crystal & symmetry & method & bulk modulus K [GPa] \\
\hline
ThMgSn₂Al & P4/nmm, no. 129 & ML-r²SCAN & 66 \\
ordered K₀.₅Na₀.₅Ba₀.₅Sr₀.₅Nb₃Ge₃ & Pmm2, no. 25 & ML-r²SCAN & 47.6 \\
Sb2(PO4)2(P2O7) & P-3 & ML-r2SCAN+rVV10 & 57 \\
AgLuF₄ & Cm, no. 8 & ML-r²SCAN & 78 \\
Tm₂Zr₃Ge₄ & P2₁/c, no. 14 & ML-r²SCAN & 111 \\
AlNiLa₆ & P4/mmm, no. 123 & ML-r²SCAN & 35.4 \\
ordered MgGa₁.₅Al₀.₅ & R3̄m, no. 166 & ML-r²SCAN & 65 \\
TiCoRh & Pmm2, no. 25 & ML-r²SCAN & 195 \\